Approximate values from a learned model for materials that may not exist (not simulated directly):

La2N4ScZr(001) [P2/m, No. 10] | ML-DFT (r2SCAN) | surface energy: 1.20 J/m²
Ce4TiO4S4 [C2/m], (100) surface | ML-DFT (r2SCAN) | surface energy: 0.73 J/m²
PdIr4MgAu6 [Pmmm], (001) surface | ML-DFT (r2SCAN) | surface energy: 1.02 J/m²
AgAsIn(011) [P21/m, No. 11] | ML-DFT (r2SCAN) | surface energy: 0.49 J/m²
MnRb2S4Sn(213) [I-4, No. 82] | ML-DFT (r2SCAN) | surface energy: 0.38 J/m²
Li2Mo2O9Ru2(201) [Pbcn, No. 60] | ML-DFT (r2SCAN) | surface energy: 1.15 J/m²
Sr3SeO6 [Cc], (021) surface | ML-DFT (r2SCAN) | surface energy: 0.92 J/m²
B6GeO12Ra2(0001) [R-3, No. 148] | ML-r2SCAN+U | surface energy: 0.21 J/m²